Machine-learning estimates, not calculations

* rutile tin dioxide in P4₂/mnm, tetragonal, As_O–Li_Sn center: ML-estimated hybrid DFT (HSE06) binding energy (As_O³⁺ + Li_Sn²⁻ ⇌ (As_O–Li_Sn)⁺, energy cost of separating the pair) 5.68 eV
* α-quartz SiO2 in P3221, interstitial F next to interstitial K: surrogate hybrid DFT (HSE06) binding energy (Fᵢ⁻ + Kᵢ⁺ ⇌ (Fᵢ–Kᵢ)⁰, energy cost of separating the pair) 1.52 eV
* wurtzite GaN in P63mc, Mo on Ga's site next to interstitial Li: estimated hybrid DFT (HSE06) binding energy (Mo_Ga⁰ + Liᵢ⁺ ⇌ (Mo_Ga–Liᵢ)⁺, energy cost of separating the pair) 0.24 eV
* cubic scandium oxide in Ia3̄, cubic, Sr_Sc–Sr_Sc center: ML-hybrid DFT (HSE06) binding energy (Sr_Sc⁰ + Sr_Sc⁰ ⇌ (Sr_Sc–Sr_Sc)⁰, energy cost of separating the pair) 0.52 eV
* cadmium telluride, B_Cd–C_Te center: estimated hybrid DFT (HSE06) binding energy (B_Cd⁺ + C_Te²⁻ ⇌ (B_Cd–C_Te)⁻, energy cost of separating the pair) 0.53 eV
* tungstenite (tungsten disulfide) in P6₃/mmc, hexagonal, Mo_W–Te_S center: surrogate hybrid DFT (HSE06) binding energy (n-type limit, EF = Ec, energy cost of separating the pair) -0.11 eV
* 4H-SiC in P63mc, Zn on Si's site next to interstitial H: ML-estimated hybrid DFT (HSE06) binding energy (Zn_Si²⁻ + Hᵢ⁺ ⇌ (Zn_Si–Hᵢ)⁻, energy cost of separating the pair) 2.33 eV
* zinc oxide, Cu_Zn–P_Zn center: ML-predicted hybrid DFT (HSE06) binding energy (Cu_Zn⁰ + P_Zn³⁺ ⇌ (Cu_Zn–P_Zn)³⁺, energy cost of separating the pair) 0.28 eV
* theta-alumina, Cu_Al–F_O center: ML-predicted hybrid DFT (HSE06) binding energy (Cu_Al⁻ + F_O⁺ ⇌ (Cu_Al–F_O)⁰, energy cost of separating the pair) 1.23 eV
* wurtzite beryllium oxide in P6₃mc, hexagonal, Ge_Be–W_Be center: estimated hybrid DFT (HSE06) binding energy (Ge_Be⁰ + W_Be⁻ ⇌ (Ge_Be–W_Be)⁻, energy cost of separating the pair) 1.39 eV
* monoclinic hafnium oxide, Nb_Hf–Ta_Hf center: ML-predicted hybrid DFT (HSE06) binding energy (Nb_Hf⁻ + Ta_Hf⁺ ⇌ (Nb_Hf–Ta_Hf)⁰, energy cost of separating the pair) 0.33 eV
* zinc telluride, P_Te–Si_Zn center: estimated hybrid DFT (HSE06) binding energy (P_Te⁻ + Si_Zn⁰ ⇌ (P_Te–Si_Zn)⁻, energy cost of separating the pair) 0.4 eV